Machine-learning estimates for real and hypothetical materials (not first-principles results).

[ML-DFT-r2SCAN] Ba₃Li₄Ca₂Bi [#166]: transverse acoustic velocity = 1.5 km/s
[ML-r2SCAN+U] ZnMnF4 [C2/c]: transverse acoustic velocity = 2.5 km/s
[ML-DFT-r2SCAN] Zr₈Fe₁₇Pt₂₁ [#69]: transverse acoustic velocity = 2.3 km/s
[ML-DFT-r2SCAN] Th₂ZnIr₉W₄ [#123]: transverse acoustic velocity = 2.5 km/s
[ML-DFT-r2SCAN] Nb₂CSe [#194]: transverse acoustic velocity = 3.4 km/s
[ML-DFT-r2SCAN] Rh₂ZnGa₂ [#127]: transverse acoustic velocity = 2.4 km/s
[ML-DFT-r2SCAN] BaSrY₄O₈ [#187]: transverse acoustic velocity = 3.3 km/s
[ML-r2SCAN+U] brownmillerite-type Sr₂MnAlO₅: transverse acoustic velocity = 3.7 km/s